Estimates from a network trained on simulations for materials that may not exist (not calculations)

## Pt3Cu on amorphous SiO2
ML-DFT-r2SCAN results
remark: a learned potential made the glass; this method failed a lab check
effective work function: 4.9 eV

## Al2O3–crystalline AlRu interface, with 7 interfacial O atoms per nm²
ML-DFT-r2SCAN results
remark: a learned potential made the glass; this method failed a lab check
effective work function: 4.6 eV

## Al2O3–AuZr interface, with 7 interfacial O atoms per nm²
ML-DFT-r2SCAN results
remark: a learned potential made the glass; this method failed a lab check
effective work function: 4.2 eV

## ZrO2–CaBe interface
ML-DFT-r2SCAN results
remark: a learned potential made the glass; this method failed a lab check
effective work function: 3.5 eV

## ZrO2–Nb3Mo interface
ML-DFT-r2SCAN results
remark: a learned potential made the glass; this method failed a lab check
effective work function: 3.9 eV

## Al2O3–Co3Nb interface, with 7 interfacial O atoms per nm²
ML-DFT-r2SCAN results
remark: a learned potential made the glass; this method failed a lab check
effective work function: 5.1 eV

## Al2O3–Pt3Cr interface
ML-DFT-r2SCAN results
remark: a learned potential made the glass; this method failed a lab check
effective work function: 5.1 eV

## HfO2–Cd3Ti interface, with 2 interfacial O atoms per nm²
ML-DFT-r2SCAN results
remark: a learned potential made the glass; this method failed a lab check
effective work function: 3.8 eV

## CdMg on amorphous ZrO2
ML-DFT-r2SCAN results
remark: a learned potential made the glass; this method failed a lab check
effective work function: 3.5 eV

## crystalline Ti3HfN4 on amorphous ZrO2 with 2 O/nm² between them
ML-DFT-r2SCAN results
remark: a learned potential made the glass; this method failed a lab check
effective work function: 3.9 eV

## Ir3Ag on amorphous ZrO2
ML-DFT-r2SCAN results
remark: a learned potential made the glass; this method failed a lab check
effective work function: 4.4 eV

## Al2O3–Y3Cr interface
ML-DFT-r2SCAN results
remark: a learned potential made the glass; this method failed a lab check
effective work function: 3.4 eV